Estimates for ideal, clean interfaces

## TaSi2 (10-10) (P6422) with a TiTc (110) (Pm-3m) overlayer
ML-r2SCAN+rVV10 results
separation work: 4.16 J m⁻²

## P6/mmm YGa2(10-11) on P63/mmc WB2(0001)
ML-r2SCAN+rVV10 results
separation work: 3.64 J m⁻²